Neural-network predictions for real and hypothetical materials (not first-principles results)

With ML-r²SCAN, we obtain for amorphous Ga68Al32 oxide (remark: a learned potential made the glass) a static dielectric constant of 10.4.
Calculations on amorphous WO₃-Nb₂O₅-La₂O₃-SiO₂ (molar ratio 57.9:19.3:18.6:4.1) with ML-r²SCAN (remark: a learned potential made the glass) yield a static dielectric constant of 14.0.
With ML-r²SCAN, we obtain for amorphous S₃₆As₂₃Te₂₃Ge₁₈ (remark: a learned potential made the glass) a static dielectric constant of 11.8.
With ML-r²SCAN, we obtain for amorphous ZnO-Ga₂O₃-WO₃ (molar ratio 89.7:3.1:7.2) (remark: a learned potential made the glass) a static dielectric constant of 13.6.